Machine-learning estimates, not calculations

ML-predicted r2SCAN+rVV10 gives W (110) [Im-3m] on cubic Li3Sb (111) (remark: this method failed a lab check: work of separation) a work of separation of 1.66 J/m².